{"compound": "magnesium scandium selenide (MgSc₂Se₄)", "space_group": "#227", "system": "(100) facet, from the bulk band edges", "method": "ML-HSE06", "E_vac − E_VBM [eV]": 6.30}
{"compound": "calcite-type barium carbonate", "system": "(10-11) facet, from the bulk band edges", "method": "ML-HSE06", "E_vac − E_VBM [eV]": 6.06}
{"compound": "CaLaGa₃OS₆", "space_group": "#35", "system": "(150) facet, from the bulk band edges", "method": "ML-r2SCAN", "E_vac − E_VBM [eV]": 6.38}
{"compound": "AlCrO₃ (aluminum chromium oxide)", "space_group": "#15", "system": "(11-3) facet, from the bulk band edges", "method": "ML-HSE06", "E_vac − E_VBM [eV]": 7.71}
{"compound": "K2S3", "space_group": "Pnma", "system": "(210) surface, from the bulk band edges", "method": "ML-HSE06", "E_vac − E_VBM [eV]": 4.50}
{"compound": "Sr4Ni2MoSeO12", "space_group": "Pc", "system": "(100) surface, from the bulk band edges", "method": "ML-HSE06", "E_vac − E_VBM [eV]": 6.66}
{"compound": "LiTa₃O₈ (lithium tantalum oxide)", "space_group": "#11", "system": "(100) facet, from the bulk band edges", "method": "ML-HSE06", "E_vac − E_VBM [eV]": 9.29}
{"compound": "ZnCaS2", "space_group": "Pmn21", "system": "(100) surface, from the bulk band edges", "method": "ML-r2SCAN+rVV10", "E_vac − E_VBM [eV]": 5.64}
{"compound": "Ga₂V₄O₉ (gallium vanadium oxide)", "space_group": "#13", "system": "(111) facet, from the bulk band edges", "method": "ML-r2SCAN+U", "E_vac − E_VBM [eV]": 5.08}
{"compound": "In3AlAs4", "space_group": "I-42m", "system": "(001) surface, from the bulk band edges", "method": "ML-HSE06", "E_vac − E_VBM [eV]": 5.01}
{"compound": "MgScInSe₃ (magnesium scandium indium selenide)", "space_group": "#63", "system": "(010) facet, from the bulk band edges", "method": "ML-r2SCAN+rVV10", "E_vac − E_VBM [eV]": 4.78}
{"compound": "NaCl-type thulium nitride", "system": "(110) facet, from the bulk band edges", "method": "ML-r2SCAN", "remark": "4f levels left out", "E_vac − E_VBM [eV]": 3.43}
{"compound": "Sr₂CoZrO₆ (strontium cobalt zirconium oxide)", "space_group": "#225", "system": "(331) facet, from the bulk band edges", "method": "ML-HSE06", "E_vac − E_VBM [eV]": 6.94}
{"compound": "Mg3SnP2Se2", "space_group": "P-1", "system": "(1-10) surface, from the bulk band edges", "method": "ML-HSE06", "E_vac − E_VBM [eV]": 5.65}
{"compound": "TiV₂O₄ (titanium vanadium oxide)", "space_group": "#74", "system": "(101) facet, from the bulk band edges", "method": "ML-r2SCAN+U", "E_vac − E_VBM [eV]": 2.90}
{"compound": "BiInMo₂O₈ (bismuth indium molybdenum oxide)", "space_group": "#2", "system": "(100) facet, from the bulk band edges", "method": "ML-HSE06", "E_vac − E_VBM [eV]": 5.79}
{"compound": "Ba3In2O4S2", "space_group": "I4/mmm", "system": "(118) surface, from the bulk band edges", "method": "ML-r2SCAN", "E_vac − E_VBM [eV]": 3.85}
{"compound": "K2MgCuAu2F12", "space_group": "Pn-3m", "system": "(211) surface, from the bulk band edges", "method": "ML-HSE06", "E_vac − E_VBM [eV]": 9.05}
{"compound": "YSbO4", "space_group": "I41/amd", "system": "(101) surface, from the bulk band edges", "method": "ML-r2SCAN", "E_vac − E_VBM [eV]": 6.22}
{"compound": "NaTa₃O₈ (sodium tantalum oxide)", "space_group": "#14", "system": "(001) facet, from the bulk band edges", "method": "ML-HSE06", "E_vac − E_VBM [eV]": 9.60}
{"compound": "Ca₃Fe₂O₅Br₂", "space_group": "#139", "system": "(110) facet, from the bulk band edges", "method": "ML-HSE06", "E_vac − E_VBM [eV]": 6.55}
{"compound": "YScZrO₅ (yttrium scandium zirconium oxide)", "space_group": "#1", "system": "(-121) facet, from the bulk band edges", "method": "ML-r2SCAN", "E_vac − E_VBM [eV]": 6.47}
{"compound": "Ba₂CoF₆ (barium cobalt fluoride)", "space_group": "#12", "system": "(001) facet, from the bulk band edges", "method": "ML-HSE06", "E_vac − E_VBM [eV]": 6.17}
{"compound": "Ca₂AcGaTeWO₁₁", "space_group": "#113", "system": "(100) facet, from the bulk band edges", "method": "ML-r2SCAN", "E_vac − E_VBM [eV]": 7.27}